Machine-learning estimates, not calculations

ML-predicted HSE06 hybrid DFT gives the Lu-C pair (Lu_Ti–C_O) in tetragonal SrTiO3 (remark: shallow levels aren't counted) a transition level below conduction band (+3/-1) of 0.7 eV.

ML-predicted HSE06 hybrid DFT predicts that the Sn-P pair (Sn_Cd–P_Te) in zinc-blende CdTe has a binding energy (positive if they attract) (Fermi level at the conduction band's bottom) of 0.42 eV.